ML-r2SCAN meta-GGA predicts that HfTaMo₄ [Cmmm, no. 65] has an interband contribution to ε2 at 1.5 eV of 33.4.

ML-r2SCAN meta-GGA predicts that AsAl₁₄Si [Amm2, no. 38] has an interband contribution to ε2 at 1.5 eV of 52.0.

ML-r2SCAN meta-GGA gives AuPt3B [R-3m] an interband contribution to ε2 at 1.5 eV of 23.1.

ML-r2SCAN meta-GGA predicts that Ba₄SrAl₅Ga [P6̄m2, no. 187] has an interband contribution to ε2 at 1.5 eV of 22.7.

ML-r2SCAN meta-GGA predicts that Ta2CsC [R-3m] has an interband contribution to ε2 at 1.5 eV of 13.0.

ML-r2SCAN meta-GGA predicts that Nb₄CS₅ [C2/m, no. 12] has an interband contribution to ε2 at 1.5 eV of 15.3.

ML-r2SCAN meta-GGA predicts that SrY2Co3B4Ru10 [Pmmm] has an interband contribution to ε2 at 1.5 eV of 31.6.

ML-r2SCAN meta-GGA gives LaZrRh [Pnma, no. 62] an interband contribution to ε2 at 1.5 eV of 22.7.

ML-r2SCAN meta-GGA predicts that Mg₃Rh₂Zn₄ [C2/m, no. 12] has an interband contribution to ε2 at 1.5 eV of 19.2.

ML-r2SCAN meta-GGA predicts that AlNiZn [Pm, no. 6] has an interband contribution to ε2 at 1.5 eV of 18.6.

ML-r2SCAN meta-GGA gives Ca₃MnN₄ [Pmn2₁, no. 31] an interband contribution to ε2 at 1.5 eV of 1.95.

ML-r2SCAN meta-GGA gives Ta2CuGa [P4/mmm] an interband contribution to ε2 at 1.5 eV of 21.6.

ML-r2SCAN+rVV10 predicts that LaPt₂Se₃ [P3̄m1, no. 164] has an interband contribution to ε2 at 1.5 eV of 9.7.

ML-r2SCAN meta-GGA gives Sc₃Fe₂Si₂ [R3m, no. 160] an interband contribution to ε2 at 1.5 eV of 22.6.

ML-r2SCAN meta-GGA gives BaLa₂Au₂ [P4/mbm, no. 127] an interband contribution to ε2 at 1.5 eV of 21.2.

ML-r2SCAN meta-GGA gives Mg2SnPd2 [Cmc21] an interband contribution to ε2 at 1.5 eV of 20.9.

ML-r2SCAN meta-GGA predicts that SePt₂Zn₃ [P6/mmm, no. 191] has an interband contribution to ε2 at 1.5 eV of 18.2.

ML-r2SCAN meta-GGA gives CaCd2Fe2 [I4/mmm] an interband contribution to ε2 at 1.5 eV of 20.5.

ML-r2SCAN meta-GGA predicts that ScAgZn₂ [Pnma, no. 62] has an interband contribution to ε2 at 1.5 eV of 25.2.

ML-r2SCAN meta-GGA gives Sr₂ZnGa [Amm2, no. 38] an interband contribution to ε2 at 1.5 eV of 15.1.

ML-r2SCAN+rVV10 predicts that Cu₃S₄ [R3̄m, no. 166] has an interband contribution to ε2 at 1.5 eV of 7.1.

ML-r2SCAN meta-GGA gives Ca₃YSc₂Ni₆Mo₁₂ [P2₁/m, no. 11] an interband contribution to ε2 at 1.5 eV of 33.0.

ML-r2SCAN meta-GGA gives Mg₂Zn₆SnAu₁₀ [P3m1, no. 156] an interband contribution to ε2 at 1.5 eV of 30.7.

ML-r2SCAN meta-GGA predicts that SrHoRuO₆ [P312, no. 149] has an interband contribution to ε2 at 1.5 eV of 3.93.